Rough figures, taken from calculations and perturbed at random

At the approximate HSE06 level, the S_O substitutional defect directly beside a single S atom replacing O in β-Ga2O3 shows a neutral-state association energy of 0.52 eV.
At the approximate HSE06 level, a complex of phosphorus substituting for carbon and phosphorus in place of one carbon atom in diamond (remark: P_C–P_C(-2) has rearranged away from the named sites; the host may rearrange around P_C–P_C(-2)) shows an association energy for P_C(0) + P_C(0) + 2 e⁻ → P_C–P_C(-2) of 3.64 eV.
According to approximate HSE06, S(i) [-2] in monoclinic HfO2 (remark: r2SCAN's barrier changed by +0.62 eV from the smaller supercell to the larger, so it may not be converged in the cell's size; The r2SCAN search in 240 sites also met a path whose top is at only about 1.2 eV) has a rate-limiting migration barrier (within the (1 0 0) plane) of 2.08 eV.
According to approximate HSE06, a C atom occupying a Si site next to a vacancy on the Si site in 4H-SiC (remark: C_Si–v_Si can rearrange into a lower defect; v_Si can rearrange into a lower defect) has an energy gain upon C_Si(0) + v_Si(-2) → C_Si–v_Si(-2) of 0.16 eV.
According to approximate HSE06, In on Si's site next to a vacancy of Si in silicon has a charge-neutral pair binding energy of 2.33 eV.
At the approximate HSE06 level, a nearest-neighbor pair of N substituting for O and La substituting for Hf in Hf0.5Zr0.5O2 in hafnia's polar orthorhombic form, with Hf and Zr in alternate (001) planes shows a binding energy of the +2 complex of 0.65 eV.
At the approximate HSE06 level, Hf on the Al sublattice paired with the O interstitial at nearest-neighbour distance in corundum (Al2O3) shows a binding energy associated with Hf_Al(+1) + O_i(-2) → Hf_Al–O_i(-1) of 2.25 eV.
According to approximate HSE06, a complex of N on the O site and Ti replacing a Mg atom in rock-salt MgO has a ε(0/-1) − E_V of 6.02 eV.
According to approximate HSE06, a H interstitial next to an extra, interstitial H atom in wurtzite BeO (space group P63mc) has a binding energy when E_F lies at the valence band's top of -1.07 eV.
According to approximate r2SCAN, Zn interstitial in the 0 charge state in bixbyite Sc2O3 has a migration barrier (in all three dimensions) of 1.22 eV.
At the approximate HSE06 level, the V_Sr-H_i complex in tetragonal SrTiO3 (space group I4/mcm) (remark: sensitive to the host's soft mode; the perfect host can distort, which the reference lacks) shows a binding energy at E_F = the conduction band's bottom of 0.76 eV.
According to approximate HSE06, Cl on O's site next to Zn on Cu's site in Cu2O (space group Pn-3m) has a binding energy when E_F lies at mid-gap of 0.53 eV.
According to approximate HSE06, Sn in place of one In atom beside Mg on the In site in bixbyite In2O3 has a binding energy of the neutral pair of 2.43 eV.
At the approximate HSE06 level, As in interstitial configuration, q = -1 in AlN (space group P63mc) (wurtzite) shows a kinetic barrier to long-range diffusion (in all three dimensions) of 1.83 eV.